Estimated by a model fitted to DFT

ML-r2SCAN+rVV10 gives Ag(110)/orthorhombic CaSnO3(001) (remark: this method failed a lab check: work of separation) a work of interfacial separation of 1.1 J m⁻².
ML-r2SCAN+rVV10 predicts that P4/mmm CuAu(001) on P4/mbm V3B2(201) has a work of interfacial separation of 4.09 J m⁻².
ML-r2SCAN+rVV10 predicts that Er(0001)/cubic HfO2(111) (remark: this method failed a lab check: work of separation) has a work of interfacial separation of 2.28 J m⁻².
ML-r2SCAN+rVV10 predicts that BaH2(001)/AgGaSe2(101) has a work of interfacial separation of 0.73 J m⁻².